- Be12Al2Po3Ge15As20 (Pba2), at T = 300 K: ML-r2SCAN+rVV10 isotopically pure lattice thermal conductivity 24.5 W/(m K)
- MgCo2S4 (Fd-3m): ML-r²SCAN mean lattice thermal conductivity with one isotope of each element at 300 K by the Boltzmann equation in r2SCAN 23.1 W/(m K)
- ZnVO3 (Amm2), at T = 300 K: ML-r2SCAN+U isotopically pure lattice thermal conductivity 5.2 W/(m K)
- CuScTeS (P3m1), temperature: 300: ML-r2SCAN+rVV10 mean lattice thermal conductivity with one isotope of each element at 300 K by the Boltzmann equation in r2SCAN 4.0 W/(m K)